Approximate values from a learned model for materials that may not exist (not calculations).

Calculations on InScTe2 [R-3m] with ML-HSE yield a predicted E_gap of 0.0 eV. With ML-HSE, we obtain for Ni7Zn4BeAs8 [P-1] a predicted E_gap of 0.0 eV. With ML-HSE, we obtain for PbZr2O6 [P4/mmm] a predicted E_gap of 2.1 eV. With ML-HSEsol, we obtain for Ga18AuSb5S36 [Pm] a predicted E_gap of 2.1 eV. With ML-HSE, we obtain for K5AuP2 [P63/mmc] a predicted E_gap of 1.1 eV. Calculations on C17H12BrFN2O2 [P-1] with ML-HSE yield a predicted E_gap of 3.4 eV. With ML-HSE, we obtain for FrCsAc2O4 [Pmm2] a predicted E_gap of 3.1 eV. With ML-HSE, we obtain for Sc3Y3N2O6F16 [P-1] a predicted E_gap of 5.8 eV. Calculations on Cs3VSe4 [P-421c] with ML-HSE yield a predicted E_gap of 2.2 eV. With ML-HSE, we obtain for Ag13Mg12SrPF12 [I4/mmm] a predicted E_gap of 0.0 eV. Calculations on Si2NiSbP5Os [P21/c] with ML-HSE yield a predicted E_gap of 0.8 eV. Calculations on Sr3MgTcO6 [R-3c] with ML-HSE yield a predicted E_gap of 3.5 eV. With ML-HSE, we obtain for CoLi3O3 [P-1] a predicted E_gap of 3.5 eV. With ML-HSE, we obtain for Ta2HoAsO3F12 [P2_1] (remark: 4f levels left out) a predicted E_gap of 6.6 eV. With ML-HSE, we obtain for InAl2Te2P [R3m] a predicted E_gap of 1.1 eV. With ML-HSE, we obtain for Ba2MgB3Zr3O9N3 [R3] a predicted E_gap of 4.5 eV. Calculations on Ga2Mg9Na4Cl24 [P2_1] with ML-HSE yield a predicted E_gap of 5.1 eV. With ML-HSE, we obtain for KLi3Bi4O8 [P-3m1] a predicted E_gap of 2.5 eV. Calculations on Ca2PtAuC [P4/mmm] with ML-HSE yield a predicted E_gap of 0.0 eV. With ML-HSE, we obtain for BiV2LaAt2O12 [P-31c] a predicted E_gap of 2.5 eV. With ML-HSE, we obtain for Bi2Ce6Rb5Cs15F48 [P-3m1] a predicted E_gap of 1.8 eV. Calculations on SnCuDy3S7 [P6_3] with ML-GW (G0W0 from r2SCAN) (remark: 4f levels left out) yield a predicted E_gap of 2.5 eV. With ML-HSE, we obtain for SrMg4Cl8O5 [I41/amd] a predicted E_gap of 4.1 eV. With ML-HSE, we obtain for NaEu(SO4)2 [P21/m] a predicted E_gap of 2.6 eV.